Please note that all values here are machine-learned estimates of the indicated method's results, not actual calculations or measurements. Some random noise has been added.

The ML-predicted HSE06 result for the pair binding strength (energy by which the neutral pair lies below its separate neutral constituents) of Ni occupying one B site with the Ru_i defect as its nearest neighbour in zinc-blende BAs is about 1.47 eV.
Within the ML-predicted HSE06 approximation, the binding energy (separated minus paired, all defects neutral) for the nearest-neighbour configuration of a single S atom replacing N and substitutional Bi on the N site in AlN (P63mc) takes the value 0.2 eV.
At the ML-predicted HSE06 level, the pair binding energy for Y substituting for Ti and the B-on-Ti substitution side by side in anatase TiO2 (remark: all defects neutral) is 0.48 eV.
System: one Ni atom in an interstitial position as a nearest neighbour of substitutional Ru on the C site in C (Fd-3m); functional: ML-predicted HSE06; neutral-pair binding energy (positive when the pair is more stable than its separate neutral parts): about 4.7 eV.
The table lists the ML-predicted HSE06 binding energy (separated minus paired, all defects neutral) for Mo substituting for La with substitutional Sr on the La site as its nearest neighbour in rhombohedral LaAlO3 as 0.9 eV.
Checked the ML-predicted HSE06 binding energy (cost of moving the two defects far apart, all species neutral) for an extra Cl atom between lattice sites with Cl at an interstitial site as its nearest neighbour in HfSiO4 (I41/amd) and got 2.46 eV.
Going by ML-predicted HSE06, the pair binding strength (energy by which the neutral pair lies below its separate neutral constituents) for a single B atom replacing Zn with the V_Zn defect as its nearest neighbour in zinc-blende ZnS should be about 3.7 eV.
Turning to diamond containing a single Cu interstitial and Mo at an interstitial site as nearest neighbours (remark: all defects neutral), the ML-predicted HSE06 pair binding energy amounts to 2.89 eV.
Within ML-predicted HSE06, the binding energy (separated minus paired, all defects neutral) for one Ni atom in an interstitial position immediately neighbouring the S_i defect in 4H-SiC comes to about 1.8 eV.
